{"formula": "a-Fe63Zr8Ti7B22", "xc": "ML-r2SCAN", "remark": "a learned potential made the glass", "density (d) [g/cm^3]": 6.9}
{"formula": "RhPd2Pt8", "sg": "C2/m", "xc": "ML-r2SCAN", "intraband plasma frequency [eV]": 5.4}
{"formula": "trigonal CCrGaTa", "sg": "P-3m1", "case": "Ta diffusion via vacancies, path: the easiest", "xc": "ML-r2SCAN on a learned potential's paths", "activation energy for migration [eV]": 3.6}
{"formula": "MgZnGe2As4", "sg": "I-4", "xc": "ML-r2SCAN+rVV10", "direction-averaged coefficient of linear thermal expansion (CLTE) at room temperature [10⁻⁶/K]": 6}
{"formula": "ScAlN2(010) [wurtzite (10-10)] on top of InI(001)", "xc": "ML-r2SCAN+rVV10", "remark": "this method failed a lab check", "work of separation [J m-2]": 1.1}
{"formula": "cubic FeGe27Si26", "sg": "F-43m", "case": "(111) surface plane", "xc": "ML-r2SCAN", "surface energy [J m-2]": 1.4}
{"formula": "non-crystalline Y0.42Si0.29La0.29O1.478N0.111", "xc": "ML-HSE06", "remark": "a learned potential made the glass", "estimated band gap (tail states included) [eV]": 4.7}
{"formula": "monoclinic F7Mo2N3Sr2", "sg": "Pc", "xc": "ML-r2SCAN+rVV10", "modulus of rigidity [GPa]": 30}
{"formula": "Rb2K2ZrPo4", "sg": "Pbcn", "xc": "ML-r2SCAN", "static relative permittivity": 8}
{"formula": "Au4Ni2Al5", "sg": "P2/m", "xc": "ML-r2SCAN", "intraband plasma frequency [eV]": 5.2}
{"formula": "orthorhombic BBa6O24TlV6", "sg": "Ibca", "xc": "ML-r2SCAN", "effective mass of a hole (m*h) [m_e]": 15}
{"formula": "Ca(001) on YAlO3(001) (orthorhombic perovskite structure)", "xc": "ML-r2SCAN+rVV10 with HSE06 band edges", "ΦBn [eV]": 2.4}
{"formula": "cubic Ge2O7Tm2", "sg": "Fd-3m", "xc": "ML-HSE06", "static relative permittivity": 17}
{"formula": "tetragonal Al2HfSi", "sg": "I4/mmm", "xc": "ML-r2SCAN", "estimated Eg [eV]": 0.0}
{"formula": "Pm-3m ScRh3(111) on Fm-3m TiN(100)", "xc": "ML-r2SCAN+rVV10", "remark": "this method failed a lab check", "work of separation [J m-2]": 2.6}
{"formula": "hexagonal BrF2Rb", "sg": "P6_3/mmc", "xc": "ML-HSE06+D3", "estimated Eg [eV]": 4.5}
{"formula": "rhombohedral AlBO3", "sg": "R-3c", "case": "temperature: 300", "xc": "ML-r2SCAN", "mean κ_lat at room temperature with no phonon–isotope scattering (r2SCAN phonon BTE) [W m-1 K-1]": 44}
{"formula": "non-crystalline As49Te43Se8", "xc": "an ML model of a learned potential", "mass per unit volume [g/cm^3]": 5.2}
{"formula": "Li/AlN(10-10) Schottky junction", "xc": "ML-r2SCAN with HSE06 band edges", "remark": "this method failed a lab check", "ΦBn [eV]": 2.5}
{"formula": "orthorhombic O5Sc2Sn", "sg": "Pbam", "xc": "ML-HSE06", "optical dielectric constant": 4.0}
{"formula": "rhombohedral Bi2O2Se", "sg": "R-3m", "case": "neutral missing Bi atom, Bi-rich", "xc": "ML-r2SCAN+rVV10", "formation energy E_f [eV]": 3.7}
{"formula": "YC", "sg": "Pmmn", "xc": "ML-PBEsol", "estimated Eg [eV]": 0.0}
{"formula": "SnZnS2", "sg": "I-42d", "xc": "ML-r2SCANh", "remark": "without LO-TO splitting", "highest-frequency Γ mode without LO–TO splitting [cm^-1]": 305}
{"formula": "CaY2TiO6", "sg": "P21/c", "xc": "ML-HSE06", "estimated Eg [eV]": 5.0}